* MgSr2HgSnBi (space group P3m1, #156): ML-r2SCAN E_form -0.68 eV per atom
* CuAl3O5 (space group P-1, #2): ML-DD-r2SCANH predicted bandgap 4.81 eV
* Sr6Y2Ga4O15 (space group P2/m), (121) surface, from the bulk band edges: ML-r2SCAN E_vac − E_VBM 5.50 eV
* Tl(0001) on MgF2(110): ML-r2SCAN+rVV10 (remark: this method failed a lab check) interface separation energy 0.36 J/m²
* Sb(0001) on Cu2O(111) (cuprite structure): ML-r2SCAN+rVV10 (remark: this method failed a lab check) interface separation energy 0.77 J/m²
* CaAgF6 (space group R-3m): ML-r2SCAN predicted bandgap 0.00 eV
* Cr2US6 (space group P-31m, #162), (2-1-11)-oriented surface: an ML model of the study of adsorption in HSE06+D4 (starting from r2SCAN's structures) energy change on hydrogen adsorption using the HSE06 hybrid functional with Grimme's D4 dispersion -0.50 eV
* ordered Ba0.5Sr1.5CuO3 (space group P1, #1): ML-r2SCAN CBM effective mass 3.9 m₀
* RbK2AgO2 (space group Pnnm), Ag vacancy: ML-r2SCAN with HSE06 band edges (remark: further charges may be stable) acceptor ionization energy (−/0) 1.54 eV
* melt-quenched amorphous silicon yttrium calcium oxynitride (Y/(Si+Y+Ca) = 0.18, Ca/(Si+Y+Ca) = 0.14, N/(N+O) = 0.1): ML-r2SCAN+rVV10 (remark: a learned potential made the glass) Young's modulus (Y) 87 GPa
* I4/mmm Sr3Ti2O7(001) on Pm-3m LaAlO3(110): ML-r2SCAN+rVV10 (remark: this method failed a lab check) work of separation per unit area 0.86 J/m²
* Sc15CO6N8 (space group Immm, #71), (120)-oriented surface: ML-r2SCAN WF 1.85 eV
* SrYF5 (space group C2/c, #15), substitutional Zr on the Y site: ML-r2SCAN with HSE06 band edges (remark: further charges may be stable) transition level ε(0/+) measured from the VBM 7.53 eV
* RbNaGeO3 (space group Pna21, #33), (010)-oriented surface, from the bulk band edges: ML-HSE06 E_vac − E_VBM 4.78 eV
* Fm-3m Cu(100) on P63mc InN(10-10), fit 3: ML-r2SCAN+rVV10 with HSE06 band edges (remark: this method failed a lab check) Ec − EF at the interface -0.56 eV
* AlPSb (Sb fraction 0.0625)/In0.125Al0.625Ga0.25P heterostructure grown on GaAs(110): ML-HSE06 + spin-orbit coupling (remark: this method failed a lab check) CBM of the second layer relative to the first layer 0.22 eV